Output of a DFT surrogate for real and hypothetical materials

formula, space group, functional, birefringence
Sc3PS6, Cmc21, ML-r2SCAN and r2SCAN+rVV10, 0.15